Machine-learning estimates, not calculations

film of rock-salt ThSe(100) on tetragonal HfO2(001) / surrogate r²SCAN+rVV10 (remark: this method failed a lab check: work of separation) / ideal work of separation (W_sep) 1.04 J m-2
film of hexagonal HfB2(11-20) on trigonal Ni2In3(10-10) / surrogate r²SCAN+rVV10 / ideal work of separation (W_sep) 3.16 J m-2